Estimates for ideal, clean interfaces

Rh(001) coating on YB6(111) by ML-estimated r2SCAN+rVV10 (remark: this method has passed no lab check, and failed one on pairs that react) -> separation work 3.8 J m⁻²